Surrogate-model predictions

litharge-type SnO, nearest-neighbor pair of a Fe_i interstitial and substitutional Cl on the O sublattice; ML-estimated HSE06; complex binding energy with E_F at the valence band's top: -0.5 eV
cubic InP (space group F-43m), Sr_In-Na_i complex; surrogate HSE06; binding energy of the neutral pair: 1.8 eV
wurtzite ZnO (space group P63mc), nearest-neighbor pair of an extra, interstitial K atom and Na in place of one Zn atom; surrogate HSE06; binding energy of the pair in charge state 0: 0.69 eV
c-Si, single P atom replacing Si and the Cr_i defect side by side; ML-predicted HSE06; neutral-state association energy: 0.16 eV
zinc-blende GaAs, single Ag atom replacing Ga as a nearest neighbour of the As-on-Ga substitution; ML-HSE06; binding energy of the pair in charge state -1: 0.67 eV
zinc-blende GaSb, complex of Ca in place of one Ga atom and Mg on the Ga site; ML-HSE06; neutral binding energy: 0.01 eV
4H-SiC, Sc on Si's site next to interstitial N; ML-estimated HSE06; energy lowering upon pairing, Sc_Si(-1) + N_i(0) → Sc_Si–N_i(-1): 0.58 eV
antiferrodistortive SrTiO3, Ga occupying one O site immediately neighbouring a single Nb atom replacing Ti; surrogate HSE06; binding energy (positive if they attract) (Fermi level at mid-gap): -0.05 eV
bixbyite In2O3, Ca_In-Li_i pair; ML-predicted HSE06; binding energy for all-neutral constituents: 2.55 eV
zinc-blende SiGe, beryllium on the silicon site next to a carbon atom occupying a germanium site, an ordered alloy; surrogate HSE06; neutral binding energy: 0.15 eV
cubic Sc2O3 (space group Ia-3), Al atom occupying a Sc site next to a vacant Sc site; ML-HSE06; stabilization energy of the pair in Al_Sc(0) + v_Sc(-3) → Al_Sc–v_Sc(-3): 0.38 eV
baddeleyite (ZrO2), complex of sodium at a zirconium site and a Cr_i interstitial; estimated HSE06; binding energy (positive if they attract) (between neutral defects): 8.07 eV
sphalerite-type CdTe, nearest-neighbour configuration of the Y-on-Cd substitution and the Te vacancy; ML-HSE06; fixed-charge binding energy (q = +3): -0.58 eV
monoclinic HfO2, single Si atom replacing O and the Lu_Hf substitutional defect on neighbouring sites; ML-HSE06; binding energy of the complex formed via Lu_Hf(-1) + Si_O(0) → Lu_Hf–Si_O(-1): 0.25 eV
fluorite CeO2, Ag on Ce's site next to La on Ce's site; surrogate HSE06; pair binding energy for a Fermi level at mid-gap: -0.04 eV
rock-salt MgO, Cu occupying one Mg site with a vacancy left by a missing O atom as its nearest neighbour; ML-estimated HSE06; complex binding energy for total charge +2: 0.63 eV